| formula | theory | remark | E-modulus [GPa] |
|---|---|---|---|
| non-crystalline (Ta2O5)0.653(GeO2)0.281(TiO2)0.066 | ML-r2SCAN+rVV10 | a learned potential made the glass | 88 |
| amorphous Si73Al17Zn10 oxide | ML-r2SCAN+rVV10 | a learned potential made the glass | 70 |
| non-crystalline Al17Sb13Te70 (at.%) | ML-r2SCAN+rVV10 | a learned potential made the glass | 21.7 |
| non-crystalline (B2O3)0.83(Al2O3)0.12(Bi2O3)0.05 | ML-r2SCAN+rVV10 | a learned potential made the glass | 36.3 |